Learned estimates of DFT results for possibly hypothetical materials (not simulated directly):

| Crystal | Symmetry | Functional | Energy of adsorption of H2O (r²SCAN meta-GGA) [eV] |
|---|---|---|---|
| Y2NiRu(131) surface | Amm2 | ML-r2SCAN | -0.92 |